Values estimated by a neural network for possibly hypothetical materials.

According to ML-r2SCAN+rVV10, Au2HgSiTe2Se2 [Fmm2] has a mean lattice thermal conductivity with one isotope of each element at 300 K by the Boltzmann equation in r2SCAN of 0.43 W/(m K).
According to ML-r2SCAN+U, Tb2Co(SeO4)2(TeO3)2 [P-1] (at 300 K) has an isotopically pure lattice thermal conductivity of 1.66 W/(m K).
At the ML-r2SCAN+rVV10 level, Cs2TiTe3 [C2/m] (at 300 K) shows an isotopically pure lattice thermal conductivity of 0.35 W/(m K).
At the ML-r2SCAN level, C3As2Ge [I-4m2] (temperature: 300) shows a mean lattice thermal conductivity with one isotope of each element at 300 K by the Boltzmann equation in r2SCAN of 99 W/(m K).
At the ML-r2SCAN level, Na3SbO3 [P-42m] (at 300 K) shows an isotopically pure lattice thermal conductivity of 2.18 W/(m K).
According to ML-r2SCAN+rVV10, ZnBe2S3 [Imm2] (temperature: 300) has a mean lattice thermal conductivity with one isotope of each element at 300 K by the Boltzmann equation in r2SCAN of 30.7 W/(m K).
At the ML-r2SCAN level, Ba4AlVO8 [Cmmm] shows a mean lattice thermal conductivity with one isotope of each element at 300 K by the Boltzmann equation in r2SCAN of 4.1 W/(m K).
At the ML-r2SCAN level, Er2Ti2AgBO9 [R3] shows a mean lattice thermal conductivity with one isotope of each element at 300 K by the Boltzmann equation in r2SCAN of 2.00 W/(m K).